Learned estimates of DFT results for real and hypothetical materials (not first-principles results)

When Co migration by the vacancy mechanism in Mg2Al3Fe42Co3Sn10 (Cmmm) (path: the easiest) is calculated with ML-r2SCAN on a learned potential's paths, the migration barrier is 1.85 eV.
When Ca vacancy migration in Al2La4Ca3O12 (Cmcm) (ion charge: 2, path: the easiest) is calculated with ML-HSE06 on a learned potential's paths, the migration barrier is 1.32 eV.
When interstitial Se (Se_i) diffusion in Pd3Zn4Ta2MgSe13 (Cm) (path: the easiest) is calculated with ML-r2SCAN on a learned potential's paths, the migration barrier is 0.55 eV.
We ran ML-r2SCAN on a learned potential's paths on interstitial Ag (Ag_i) diffusion in AlCd2AgS4 (Pmn21) (ion charge: 1, path: the easiest) and found that its migration barrier is 0.22 eV.
We ran ML-r2SCAN on a learned potential's paths on O vacancy migration in scandium aluminate (ScAlO3) (P63/mmc) (ion charge: -2, path: the easiest) and found that its migration barrier is 1.13 eV.
We ran ML-r2SCAN+rVV10 on a learned potential's paths on interstitial Ag (Ag_i) diffusion in InZnAgSe3 (Cm) (ion charge: 1, path: the easiest) and found that its migration barrier is 0.09 eV.
We ran ML-r2SCAN on a learned potential's paths on interstitial Si (Si_i) diffusion in La2SiO4Se (Pna21) (ion charge: 4, path: the easiest) and found that its migration barrier is 1.01 eV.
When Sr migration by the vacancy mechanism in SrMoO4 (I41/a) (charge: 2, path: the easiest) is calculated with ML-r2SCAN on a learned potential's paths, the migration barrier is 1.91 eV.